Machine-learning estimates for real and hypothetical materials.

When bilayer TaOTc2 is calculated with ML-r²SCAN+rVV10 (remark: this method failed a lab check), the work of separation W_sep is 0.431 J/m².

We ran ML-r²SCAN+rVV10 on bilayer Mg2Al2Te5 (remark: this method failed a lab check) and found that its work of separation W_sep is 0.227 J/m².

When BL PAsO4 is calculated with ML-r²SCAN+rVV10 (remark: this method failed a lab check), the work of separation W_sep is 0.306 J/m².

We ran ML-r²SCAN+rVV10 on BL FeI3 (remark: this method failed a lab check) and found that its work of separation W_sep is 0.215 J/m².

We ran ML-r²SCAN+rVV10 on BL PtI4 (remark: this method failed a lab check) and found that its work of separation W_sep is 0.267 J/m².

When BL TiNbSe4 is calculated with ML-r²SCAN+rVV10 (remark: this method failed a lab check), the work of separation W_sep is 0.356 J/m².

We ran ML-r²SCAN+rVV10 on BL W6CuTe6 (remark: this method failed a lab check) and found that its work of separation W_sep is 0.354 J/m².

We ran ML-r²SCAN+rVV10 on BL HfS2 (remark: this method failed a lab check) and found that its work of separation W_sep is 0.273 J/m².